| Compound | Symmetry | Case | Method | Remark | Result |
|---|---|---|---|---|---|
| HfV2Pt4Sb4 | I-42m | 300 K | ML-r²SCAN | - | κL (isotopically pure) 9.3 W/mK |
| Ti2VFeCoSn | R3 | - | ML-r²SCAN | - | ħω_p 1.66 eV |
| Gd2Te2O7 | P2/c | - | ML-r²SCAN | - | r2SCAN-calculated ε_inf 4.33 |
| Na4Ge2Se5 | P-1 | (100) surface | ML-r²SCAN | - | ionization potential 4.93 eV |
| MnAuTe4 | C2/m | (0 0 1) face | ML-r²SCAN | - | surface formation energy 0.20 J/m2 |
| Ag2W3Hf4Si3O24 | P-1 | - | ML-r²SCAN | - | total (electronic + ionic) dielectric constant 16.6 |
| Li2Ba2TeO6 | C2/c | - | ML-r2SCAN0 | without LO-TO splitting | highest-frequency Γ mode without LO–TO splitting 749 cm^-1 |
| RbSrTiNbO6 | Cm | - | ML-r²SCAN | - | valence-band hole effective mass 2.37 m_0 |
| Rh(001) on zircon-structured ScPO4(100) | - | - | ML-r2SCAN+rVV10 with HSE06 band edges | - | Ec − EF at the interface 2.53 eV |
| Zr5Al2Te2 | Cmce | - | ML-r²SCAN | - | G-modulus 48.5 GPa |
| Ba2La6Ga3Re3O21 | C2/m | (1 1 -1) face | ML-r²SCAN | - | surface formation energy 1.23 J/m2 |
| Zr5Ru19P12 | P-62m | - | ML-r²SCAN | - | incompressibility 251 GPa |
| K3La2ThS6 | C2/m | (3 1 -2) face | ML-RPBE | - | COOH adsorption energy (RPBE) -1.04 eV |
| RbLaSe2 | R-3m | neutral Va_Se, Se-rich chemical potentials | ML-r2SCAN+rVV10 | - | E_f 5.09 eV |
| glassy zirconium titanium lanthanum oxide (Zr0.72Ti0.2La0.08O1.96) | - | - | ML-r2SCAN+rVV10 | a learned potential made the glass | modulus of elasticity 131 GPa |
| glassy silicon hafnium aluminum oxide (Si0.45Hf0.3Al0.25O1.875) | - | - | ML-r2SCAN+rVV10 | a learned potential made the glass | ΔE_form -3.22 eV per atom |
| ErHf2AlIn2S11 | C2/c | - | ML-r2SCAN+rVV10 | 4f levels left out | predicted band-gap energy 1.46 eV |
| Y3AlN4 | I4/mmm | - | ML-r²SCAN | - | incompressibility 176 GPa |
| C11H11FN2O | P21 | (100) surface, from the bulk band edges | ML-r²SCAN | - | ionization potential 5.42 eV |
| SrYNiSe3 | C2/m | - | ML-r²SCAN | - | predicted band-gap energy 0.09 eV |
| Tm4Zr4CoTe8Rh7 | C2/c | - | ML-r2SCAN+rVV10 | - | incompressibility 110 GPa |
| NbSi4N7 | Pm | interstitial N | ML-r²SCAN | further charges may be stable | acceptor level (0/-) above Ev 2.00 eV |
| Cs3GePt6PbS13 | P-1 | - | ML-r²SCAN | - | total (electronic + ionic) dielectric constant 11.5 |
| PdSi (palladium monosilicide) | Pnma | - | ML-r2SCAN, from the Fermi surface | - | direction-averaged plasma frequency 5.45 eV |